Surrogate-model predictions for known or invented materials (not simulated directly)

Gd2HoLuO10Si2 [P-1] | ML-DFT-r2SCAN (remark: 4f moments left out) | maximum on-site magnetic moment: 7.0 μ_B
Lu3Ni4Si4 (lutetium nickel silicide) [Immm] | ML-DFT-r2SCAN | maximum spin moment within an atomic sphere: 0.23 μ_B
InN2SiTi4 [P-6m2] | ML-DFT-r2SCAN | −Re(ε)/Im(ε) at a wavelength of 633 nm: 0.00
Ca-In-Ag-Au compound Ca3In4Ag12Au7 [C2/m] | ML-DFT-r2SCAN | absorptive part of the interband relative permittivity at 2 eV: 10.5